According to ML-r²SCAN, amorphous As66La24Al10 oxide (remark: a learned potential made the glass) has a form. energy of -2.4 eV per atom. According to ML-r2SCAN+U, the (102̄) Ba₂Mn₃(HPO₄)₂(PO₄)₂ surface (space group P2₁/c, no. 14) (from the bulk band edges) has an E_vac − E_VBM of 5.4 eV. At the ML-r2SCAN with HSE06 band edges level, a Ge-for-As substitution in Mg₆Zn₃As₄S₁₂ (space group R3, no. 146) (in the growth environment that most promotes this defect) (remark: further charges may be stable) shows an E_form (E_F at midgap) of 0.8 eV. At the ML-r2SCAN+rVV10 level, non-crystalline GaAsSe (atomic ratio Ga:As:Se = 26:35:39) (remark: a learned potential made the glass) shows a Young's modulus of 34 GPa. At the ML model of a dielectric-dependent hybrid + spin-orbit coupling level, AgNbO3/PbTiO3 on KNb0.5Sb0.5O3(001) (remark: this method failed a lab check) shows a ΔE_v (AgNbO₃ relative to PbTiO₃) of -0.3 eV. According to ML-r2SCAN+U, MoAmBiO₆ (space group P3̄1c, no. 163) has a valence-band hole effective mass of 2.0 m_0. According to ML-r2SCAN+rVV10, Td-WTe₂/1L-ZrS₂ has a rigid work of separation of 0.3 J/m². At the ML-r2SCAN+rVV10 level, Cs2PuS3 (space group P21/m) shows an average electron effective mass of 11 m_0. According to ML-r2SCAN with HSE06 band edges, Cd on Cu's site in Cu2O (space group Pn-3m) (remark: further charges may be stable) has a (0/−1) level relative to the valence band maximum of 1.7 eV. At the ML-r2SCAN+rVV10 level, YMg₃AsP₂ (space group P6₃/mmc, no. 194) shows an isotope-pure κ_ph at T = 300 K, averaged over directions (BTE, r2SCAN) of 6 W/(m·K). At the ML-r2SCAN+rVV10 level, Cs₂SrSnCl₆ (space group Fm3̄m, no. 225) shows a predicted bandgap energy of 3.9 eV. According to ML-r²SCAN, an amorphous SiO₂–HfO₂ dielectric stack incorporating a layer of Gd–Mg–O with cation fractions of 75% Gd and 25% Mg (remark: a learned potential made the glass; this method failed a lab check; the HfO2 is largely crystalline) has a ΔVt of -0.44 V. According to an ML model of the study of adsorption in HSE06 (starting from r2SCAN's structures), the (110) Ni₃Sc₂S₂ surface (space group I2₁3, no. 199) has a HSE06-calculated chlorine adsorption energy ΔE_Cl of -2.3 eV. At the ML-r²SCAN level, Al3SnTe2 (space group P3m1) shows a rigidity modulus of 13 GPa. According to ML-r2SCAN+rVV10 with HSE06 band edges, Cr(110)/1L-GaTe (remark: this method failed a lab check) has an electron barrier height of 0.6 eV. At the ML-r2SCAN with HSE06 band edges level, a vanadium-for-Ga substitution in Ga₃AlP₄ (space group P4̄3m, no. 215) (remark: further charges may be stable) shows a (0/−1) level relative to the valence band maximum of 1.8 eV. At the ML-r²SCAN level, SrPt2 (space group Fd-3m) shows a room-temperature resistivity of 27 uOhm cm. At the ML-r²SCAN level, Zn₈InGa₁₅O₃₂ (space group R3̄m, no. 166) shows a rigidity modulus of 82 GPa. At the ML-r²SCAN level, NiSe (space group P3̄m1, no. 164) shows a ΔH_f of -0.3 eV per atom. At the ML-r²SCAN level, Mn₃Ga₂TeAs₃S₃ (space group P3₂21, no. 154) (at a temperature of 300 K) shows a lattice thermal conductivity without isotope scattering of 4 W/(m·K). At the ML-r2SCAN+rVV10 level, non-crystalline La–Hf–Nb–Sr–O (17.3 at.% La, 10.3 at.% Hf, 4.8 at.% Nb, 4.4 at.% Sr and 63.1 at.% O) (remark: a learned potential made the glass) shows a mass density (ρ) of 6.6 g/cc. At the ML-GGA-PBEsol level, Mn₂Si (space group P3̄m1, no. 164) shows a room-temperature resistivity of 50 uOhm cm. At the ML-r²SCAN level, the (301) YOsGe₃ surface (space group I4mm, no. 107) shows a γ_surf of 1.3 J/m². According to ML-r2SCAN+rVV10, non-crystalline Mg–Si–O–N (32.9 at.% Mg, 12.8 at.% Si, 45.6 at.% O and 8.7 at.% N) (remark: a learned potential made the glass) has an energy of formation from the elements of -2.6 eV per atom. According to ML-r2SCAN+rVV10, a neutral missing O atom in BiNbO₄ (space group C2/m, no. 12) (O-rich limit) has an E_form of 4.1 eV. At the ML-r²SCAN level, an amorphous SiO₂–HfO₂ dielectric stack incorporating a layer of W–Y–O with cation fractions of 50% W and 50% Y (remark: a learned potential made the glass; this method failed a lab check; the HfO2 is largely crystalline) shows a ΔVt of -0.24 V. At the ML-r²SCAN level, Cs₂KLi₃Cd₃P₆O₂₁ (space group P2₁/m, no. 11) shows a high-frequency dielectric constant ε_∞ of 2.6. According to ML-r²SCAN, a NbPtSi contact on GaP(001) has a specific interfacial energy of 1.2 J/m². According to ML-r²SCAN, amorphous Ni75Hf17Te8 (remark: a learned potential made the glass; the modulus is about 15% above a fully relaxed glass's) has a Young's modulus of 105 GPa. At the ML-r2SCAN+rVV10 level, Pnma IrGe(101) on Pmn21 Ag3PSe4(110) (remark: this method failed a lab check) shows a work of separation per unit area of 1.2 J/m². At the ML-r2SCAN, without spin-orbit coupling, over all directions level, AlInCoTe₄ (space group P2₁/c, no. 14) shows an average electron effective mass of 2.5 m_0. According to ML-r2SCAN+rVV10, amorphous As79Al13Y8 oxide (remark: a learned potential made the glass) has a Young's modulus of 52 GPa.